These calculated values have been blurred a little, so none is exact

InGaZnO$_4$ [P2/m, monoclinic], Li substituting for Zn neighboring Li substituting for Zn, an ordered alloy; approximate HSE06; binding energy (positive if they attract) (Fermi level at the conduction band's bottom) -0.44 eV
baddeleyite-type HfO$_2$, Lu substituting for Hf neighboring Ti substituting for Hf; approximate HSE06; binding energy (positive if they attract) (Lu_Hf(-1) + Ti_Hf(-2) → Lu_Hf–Ti_Hf(-3)) -0.41 eV
m-ZrO$_2$, La substituting for Zr neighboring Ta substituting for Zr; approximate HSE06; binding energy (positive if they attract) (La_Zr(-1) + Ta_Zr(0) → La_Zr–Ta_Zr(-1)) -0.19 eV
β-Ga2O3 [C2/m], Mg on Ga's site next to interstitial Ga; approximate HSE06; binding energy (positive if they attract) (Fermi level at the host's own trapped hole's level) 1 eV
low quartz (SiO$_2$), Ge substituting for Si neighboring Hf substituting for Si; approximate HSE06; binding energy (positive if they attract) (Ge_Si(-1) + Hf_Si(0) → Ge_Si–Hf_Si(-1)) 0.61 eV
HfZrO$_4$ [Pc, monoclinic], C substituting for O neighboring W substituting for Hf, an ordered alloy; approximate HSE06 (remark: the host may rearrange around C_O–W_Hf(+6); C_O–W_Hf(+6) may not be converged); transition level above valence band (+6/0) 2.75 eV
alpha-GaN, Mg substituting for Ga neighboring S substituting for N; approximate HSE06; binding energy (positive if they attract) (Mg_Ga(-1) + S_N(+1) → Mg_Ga–S_N(0)) 0.72 eV
beta-Si$_3$N$_4$, C substituting for N neighboring Hf substituting for Si; approximate HSE06; transition level above valence band (+1/0) 0.79 eV
3C-SiC, Al substituting for Si neighboring B substituting for C; approximate HSE06; binding energy (positive if they attract) (Al_Si(-1) + B_C(-1) → Al_Si–B_C(-2)) -0.93 eV
α-Al$_2$O$_3$ [R-3c, rhombohedral], Hf substituting for Al neighboring Si substituting for Al; approximate HSE06 (remark: Hf_Al–Si_Al(-4) can rearrange into a lower defect; some electrons of Hf_Al–Si_Al(-4) may be the host's own; some electrons of Hf_Al(-2) may be the host's own; some electrons of Si_Al(-3) may be the host's own); binding energy (positive if they attract) (Fermi level at the conduction band's bottom) 2.17 eV
zinc-blende GaAs [F-43m], C on As's site next to a vacancy of As; approximate HSE06 (remark: v_As can rearrange into a lower defect); binding energy (positive if they attract) (C_As(-1) + v_As(+3) → C_As–v_As(+2)) 1.06 eV
Ge-I, Bi at a substitutional site neighboring Ga at a substitutional site; approximate HSE06; binding energy (positive if they attract) (Bi_Ge(+1) + Ga_Ge(-1) → Bi_Ge–Ga_Ge(0)) 0.6 eV
bixbyite In2O3 [Ia-3], Si on In's site next to a vacancy of In; approximate HSE06 (remark: the host may rearrange around Si_In–v_In(+1)); transition level below conduction band (+1/-2) 0.92 eV
GeO2 [P42/mnm], Mg migration by the interstitial mechanism, rutile, charge +2; approximate HSE06; migration barrier (along [0 0 1]) 0.15 eV